However they are worded, all statements below give machine-learned estimates of the named method's results, not calculations or measurements. Some random noise has been added.

Next is the first-neighbour pair formed by an extra Sc atom on the monolayer and the Ga-on-Mo substitution in monolayer MoS2, where ML-HSE puts the pair binding strength (energy by which the neutral pair lies below its separate neutral constituents) at about 4.5 eV.
Using ML-HSE, we find that the total neutral-cluster binding energy for a single Al2V defect in silicon-I is about 2.98 eV.
The ML-HSE pair binding energy for neutral pair from neutral constituents (energy released on pairing) for the (Hᵢ–Pt_Ge) defect complex in zinc blende Si₀.₅Ge₀.₅ (long-range-ordered alloy) is 1.94 eV.
In ML-HSE, the association energy for neutral pair from neutral constituents (> 0 is attractive) associated with a zirconium–niobium defect pair (Zr(Si)–Nb(Si)) in zinc-blende GeSi (ordered alloy phase) is 0.6 eV.
For a layer of Cu(001) on a substrate of SnO(001) (litharge structure) with 7.0e14 atoms/cm² of S sandwiched between them (remark: not checked against measurements), we find the ML-r²SCAN relaxed separation work (lower of the values for leaving the impurity on the film or on the substrate) to be about 0.2 J/m2.
Applied to interstitial Fe at the ZrGe2/SiGe(110) interface (remark: an idealized interface), ML-r²SCAN gives the solute segregation energy (energy with the dopant at its preferred interface site less that with it in the semiconductor) as -1.72 eV.
In the case of the In(101)/SiO2(101) (α-cristobalite structure) interface after the addition of 6.1 atoms/nm² of Zr (remark: not checked against measurements), the relaxed interfacial work of separation from ML-r²SCAN is 0.3 J/m2.
Method: ML-r²SCAN; property: segregation energy (energy change on moving the dopant from inside the semiconductor to its most stable interface site); structure: an extra O atom between lattice sites at the junction of La3In and Si(001) (remark: an idealized interface); value: about -1.4 eV.
For the interstitial-to-cluster binding energy of an interstitial Hf atom added to a vacancy whose nearest neighbours include three S in diamond-cubic germanium (remark: all defects neutral), ML-HSE yields 3.1 eV.
For reference, the ML-HSE binding energy (positive if they attract) (between neutral defects) for Au on Si's site next to Sb on Si's site in diamond cubic Si (Fd-3m) is 1.2 eV.
The ML-r²SCAN relaxed work of separation for the Sn(100)/ZnAl2O4(001) (spinel structure) stack with 9.2e14 atoms/cm² of B between the layers (remark: not checked against measurements) is 0.8 J/m2.
According to ML-r²SCAN, the segregation energy for Ga substituting for Ge at the interface of Ge(001) with an overlayer of a-TiO2 (remark: an idealized interface; a learned potential made the glass) equals about 0.02 eV.
